Surrogate-model predictions

| compound | symmetry | case | functional | remark | result |
|---|---|---|---|---|---|
| cubic yttrium oxide | Ia-3 | O–C complex (Oᵢ–C(O)) | surrogate DFT-HSE06 | - | binding energy (positive if they attract) (C_O(+6) + O_i(-2) → C_O–O_i(+4)) 4.78 eV |
| BAs (boron arsenide) | F-43m | La diffusing interstitially, zinc-blende, q = +3 | estimated DFT-r2SCAN | - | migration barrier 2.39 eV |
| tetragonal germanium dioxide | - | Ca–C complex (Ca(Ge)–C(O)) | ML-estimated DFT-HSE06 | - | binding energy (positive if they attract) (C_O(-1) + Ca_Ge(-2) → C_O–Ca_Ge(-3)) -1.45 eV |
| YF3 | Pnma | Au migration by the interstitial mechanism, orthorhombic, charge +3 | ML-DFT-HSE06 | - | migration barrier 2.06 eV |
| cuprite (cuprous oxide) | - | Na–Si complex (Naᵢ–Si(Cu)) | ML-estimated DFT-HSE06 | - | binding energy (positive if they attract) (Si_Cu(+1) + Na_i(+1) → Si_Cu–Na_i(+2)) -0.54 eV |
| ZB indium phosphide | - | Sn–Re complex (Sn(In)–Re(In)) | surrogate DFT-HSE06 | - | binding energy (positive if they attract) (Re_In(+1) + Sn_In(+1) → Re_In–Sn_In(+2)) -0.26 eV |
| w-aluminum nitride | - | Y–As complex (Y(Al)–As(Al)) | surrogate DFT-HSE06 | - | binding energy (positive if they attract) (As_Al(-2) + Y_Al(0) → As_Al–Y_Al(-2)) 0.62 eV |
| monoclinic zirconia | P2₁/c | Zr–Cl complex (Zrᵢ–Cl(O)) | ML-predicted DFT-HSE06 | shallow levels aren't counted | transition level above valence band (-1/-2) 5.08 eV |
| monoclinic hafnium oxide | P2₁/c | Mo–Ca complex (Mo(Hf)–Ca(Hf)) | ML-predicted DFT-HSE06 | - | binding energy (positive if they attract) (Fermi level at mid-gap) 0.89 eV |
| sphalerite-type cadmium telluride | - | Cu–As complex (Cuᵢ–As(Te)) | ML-DFT-HSE06 | - | binding energy (positive if they attract) (between neutral defects) 1.96 eV |
| β-silicon nitride | - | C–C complex (C(Si)–C(N)) | ML-DFT-HSE06 | shallow levels aren't counted | transition level above valence band (+1/0) 1.88 eV |
| Ge (germanium) | Fd-3m | diffusion of Ge-site Sb via Ge vacancies, diamond-cubic, q = -2 | ML-estimated DFT-HSE06 | - | migration barrier 0.95 eV |
| alpha-alumina | R-3c | Si–Be complex (Si(Al)–Be(Al)) | ML-predicted DFT-HSE06 | - | binding energy (positive if they attract) (Be_Al(-1) + Si_Al(+1) → Be_Al–Si_Al(0)) 0.64 eV |
| h-boron nitride | P6₃/mmc | F–C complex (Fᵢ–C(B)) | surrogate DFT-HSE06 | - | binding energy (positive if they attract) (C_B(+1) + F_i(-1) → C_B–F_i(0)) 1.81 eV |
| Pt | Fm-3m | Ta migration by the vacancy mechanism, fcc, on Pt's site, paired with a vacancy of Pt | estimated DFT-r2SCAN | - | migration barrier 1.35 eV |
| α-quartz silica | P3₂21 | Cu–Ge complex (Cuᵢ–Ge(Si)) | estimated DFT-HSE06 | - | binding energy (positive if they attract) (Ge_Si(0) + Cu_i(+1) → Ge_Si–Cu_i(+1)) 0.1 eV |
| anatase TiO2 | I41/amd | Al on Ti's site next to Be on Ti's site | ML-DFT-HSE06 | shallow levels aren't counted | transition level below conduction band (-1/-3) 2.17 eV |
| wurtzite BeO | P63mc | Ba on Be's site next to Mg on Be's site | ML-predicted DFT-HSE06 | shallow levels aren't counted | transition level above valence band (-2/-4) 9.46 eV |
| rutile SnO2 | P42/mnm | Mo on Sn's site next to Ta on Sn's site | estimated DFT-HSE06 | - | binding energy (positive if they attract) (Mo_Sn(+1) + Ta_Sn(+1) → Mo_Sn–Ta_Sn(+2)) -0.23 eV |
| silicon-I | - | S–Ag complex (S(Si)–Ag(Si)) | ML-predicted DFT-HSE06 | shallow levels aren't counted | transition level above valence band (0/-1) 0.94 eV |
| sinoite (disilicon dinitride oxide) | - | S–Mn complex (S(N)–Mn(Si)) | surrogate DFT-HSE06 | - | binding energy (positive if they attract) (Mn_Si(+1) + S_N(+1) → Mn_Si–S_N(+2)) -0.59 eV |
| wurtzite gallium nitride | - | Cr–Be complex (Crᵢ–Be(Ga)) | ML-predicted DFT-HSE06 | - | binding energy (positive if they attract) (between neutral defects) 3.8 eV |
| beta-gallium oxide | - | N–Li complex (Nᵢ–Liᵢ) | ML-predicted DFT-HSE06 | - | binding energy (positive if they attract) (Li_i(+1) + N_i(-1) → Li_i–N_i(0)) 1.05 eV |
| C (carbon) | Fd-3m | Li–S complex (Liᵢ–S(C)) | surrogate DFT-HSE06 | - | binding energy (positive if they attract) (S_C(0) + Li_i(-1) → S_C–Li_i(-1)) 3.15 eV |
| 4H-SiC | P63mc | vanadium (V, which isn't a vacancy) on Si's site next to interstitial Mn | ML-estimated DFT-HSE06 | shallow levels aren't counted | transition level below conduction band (+2/+1) 2.16 eV |
| wurtzite ZnO | P63mc | Ca on Zn's site next to I on O's site | ML-predicted DFT-HSE06 | shallow levels aren't counted | transition level above valence band (+2/+1) 0.23 eV |
| zinc-blende gallium arsenide | - | P–Fe complex (P(As)–Fe(Ga)) | surrogate DFT-HSE06 | shallow levels aren't counted | transition level above valence band (0/-1) 0.48 eV |
| 2H-tungsten disulfide | - | Cl–Y complex (Clᵢ–Y(W)) | estimated DFT-HSE06 | - | binding energy (positive if they attract) (Y_W(-2) + Cl_i(+1) → Y_W–Cl_i(-1)) 1.63 eV |
| hexagonal lanthanum oxide | P-3m1 | Cr–Nb complex (Crᵢ–Nb(La)) | ML-DFT-HSE06 | shallow levels aren't counted | transition level above valence band (-2/-3) 5.23 eV |
| GaSb | F-43m | Au migration by the interstitial mechanism, zinc-blende, charge +1 | ML-estimated DFT-HSE06 | - | migration barrier 0.34 eV |
| HfSiO₄ (hafnium silicate) | I4₁/amd | vacancy–W complex (Va(Hf)–W(Si)) | estimated DFT-HSE06 | shallow levels aren't counted | transition level above valence band (+3/+2) 0.15 eV |
| HfZrO4 | Pc | Te on O's site next to Ti on Hf's site, an ordered alloy | ML-DFT-HSE06 | - | binding energy (positive if they attract) (Fermi level at the host's own trapped hole's level) 0.97 eV |